crystal  space group  case  theory  remark  result
amorphous 26.1Al$_2$O$_3$–26.1Nb$_2$O$_5$–21.7B$_2$O$_3$–26.1SiO$_2$ (mol%)  -  -  ML-r²SCAN+rVV10  a learned potential made the glass  per-atom formation energy -2.86 eV per atom
MgSc$_4$Hf$_3$N$_8$  I-4m2, No. 119  (116) slab  ML-DFT-r2SCAN  -  work function 2.16 eV
interface of ZnMgSe (Zn fraction 0.4375) with Al$_{0.5}$Ga$_{0.5}$As$_{0.625}$Sb$_{0.375}$ grown on In$_{0.5625}$Ga$_{0.4375}$P(001)  -  -  ML-HSE06 with spin–orbit coupling  this method failed a lab check  CBO (second layer relative to the first layer) 0.22 eV
La$_2$HfCr$_2$Se$_8$  P-1, No. 2  -  ML-r²SCAN+rVV10  -  m$_h$* 0.81 mₑ
WCoB  Pnma  neutral Co vacancy, Co-rich  ML-DFT-r2SCAN  -  E$_f$ 2.16 eV
cubic LaPt$_2$(110)/cubic InP(111)B  -  -  ML-r²SCAN+rVV10 with HSE06 band edges  this method failed a lab check  φ$_{Bn}$ 0.33 eV
amorphous Si63Ti14Ca13B10 oxide  -  -  ML-DFT-r2SCAN  a learned potential made the glass  static dielectric constant ε$_0$ 6.16
ScCuAu$_2$  Pmmn, No. 59  (100) slab  ML-DFT-r2SCAN  -  surface formation energy 1.24 J/m^2
La$_2$VIO$_6$  C2/m, No. 12  (110) slab  ML-DFT-r2SCAN  -  ionization potential 5.18 eV
La$_5$Se$_6$S$_2$  P4$_3$32, No. 212  (100) slab  ML-RPBE  -  nitrogen adsorption energy calculated with the RPBE functional 1.06 eV
V$_2$NH  P-3m1, No. 164  (01-12) slab  ML-BEEF-vdW, on RPBE's structures  -  ΔE_OOH* (BEEF-vdW) 2.48 eV
Pd5B2 on SiGe(001)  -  -  ML-DFT-r2SCAN  -  interface energy per unit area 0.07 J/m^2
Y$_2$Ni$_4$Ga$_3$Al  P-4m2, No. 115  -  ML-DFT-r2SCAN  -  predicted bandgap 0.00 eV
SbTe$_2$Se$_6$  Pmm2, No. 25  -  ML-r²SCAN+rVV10  -  formation energy per atom 0.00 eV per atom
4H-SiC–a-Si$_{0.8}$Sr$_{0.2}$O$_{1.8}$ interface  -  -  ML-r²SCAN with hybrid band edges  a learned potential made the glass; this method failed a lab check  CBO (insulator relative to the semiconductor) 2.42 eV
interface of Si$_{0.6875}$Ge$_{0.28125}$Sn$_{0.03125}$ with SiGe (Ge fraction 0.25) grown on Si$_{0.25}$Ge$_{0.75}$(110)  -  -  ML-HSE06 with spin–orbit coupling  this method failed a lab check  CBO (second layer relative to the first layer) -0.07 eV